{"compound": "ScLaSi2", "space_group": "Cmcm", "method": "ML-DFT-r2SCAN", "compression modulus [GPa]": 85}